At the ML-DFT (r2SCAN) level, Zn6Se5S (P3m1) shows an electronic contribution to the dielectric constant from r2SCAN of 6.16. At the ML-hybrid DFT (HSE06) level, SnPdPuO<sub>6</sub> (P-31c, #163) shows an electronic dielectric constant of 6.13. At the ML-hybrid DFT (HSE06) level, Zr<sub>2</sub>(CN<sub>2</sub>)N<sub>2</sub> (P-3m1, #164) shows an electronic dielectric constant of 5.76. According to ML-hybrid DFT (HSE06), RbHfAsSe (P21/m) has an electronic dielectric constant of 7.84. According to ML-DFT (r2SCAN), Si<sub>5</sub>O(AsO<sub>4</sub>)<sub>6</sub> (R-3, #148) has an electronic contribution to the dielectric constant from r2SCAN of 2.75. At the ML-DFT (r2SCAN) level, Ba<sub>2</sub>SrNpO<sub>6</sub> (P2<sub>1</sub>/c, #14) shows an electronic dielectric constant of 3.98. At the ML-hybrid DFT (HSE06) level, Cs<sub>2</sub>AgVO<sub>4</sub> (Fddd, #70) shows an electronic dielectric constant of 3.08. At the ML-hybrid DFT (HSE06) level, K4B6Sb2O9F14 (P-3) shows an electronic dielectric constant of 2.10. At the ML-r2SCAN+U and HSE06 level, KNiH<sub>3</sub> (Pm-3m, #221) shows an electronic dielectric constant of 5.17. At the ML-DFT (r2SCAN) level, TlHfRuCrO<sub>6</sub> (P-1, #2) shows an electronic contribution to the dielectric constant from r2SCAN of 7.02. According to ML-hybrid DFT (HSE06), Sr<sub>2</sub>WF<sub>8</sub> (C2/m, #12) has an electronic dielectric constant of 2.23. At the ML-hybrid DFT (HSE06) level, La<sub>8</sub>SiC<sub>3</sub>O<sub>20</sub> (P1, #1) shows an electronic dielectric constant of 3.46. According to ML-DFT (r2SCAN), Pb<sub>3</sub>In<sub>14</sub>S<sub>24</sub> (C2, #5) has an electronic dielectric constant of 6.75. According to ML-HSE06, on the structure from r2SCANh, SrHfSnS<sub>5</sub> (R3m, #160) has an electronic contribution to the relative permittivity at the HSE06 level of 6.22. At the ML-DFT (r2SCAN) level, B<sub>2</sub>S<sub>3</sub> (I2<sub>1</sub>3, #199) shows an electronic contribution to the dielectric constant from r2SCAN of 3.64. At the ML-hybrid DFT (HSE06) level, Ba2NdSbO6 (R-3) shows an electronic dielectric constant of 3.82. According to ML-DFT (r2SCAN), Ca<sub>2</sub>LaAg<sub>5</sub>S<sub>6</sub> (C2/m, #12) has an electronic dielectric constant of 6.48. According to ML-DFT (r2SCAN), Zr<sub>3</sub>Si<sub>5</sub>O<sub>16</sub> (Cmmm, #65) has an electronic contribution to the dielectric constant from r2SCAN of 3.32. According to ML-r2SCANh, Tl<sub>2</sub>BiInS<sub>4</sub> (C2/m, #12) has an electronic dielectric constant of 9.7. According to ML-r2SCAN and r2SCAN+rVV10, La(H<sub>2</sub>TiO<sub>4</sub>)<sub>2</sub>·H<sub>2</sub>O (P-1, #2) has an electronic dielectric constant of 3.55. According to ML-hybrid DFT (HSE06), Rb<sub>2</sub>KCdH<sub>5</sub> (I4/mcm, #140) has an electronic dielectric constant of 2.84. According to ML-r2SCAN+U and HSE06, trigonal RbVMo₂O₈ (P3̄m1, #164) has an electronic dielectric constant of 3.19. At the ML-hybrid DFT (HSE06) level, Sr<sub>3</sub>In<sub>2</sub>F<sub>12</sub> (P4/mbm, #127) shows an electronic dielectric constant of 2.20. According to ML-hybrid DFT (HSE06), K<sub>4</sub>Cd<sub>2</sub>PbSn (Amm2, #38) has an electronic dielectric constant of 11.0.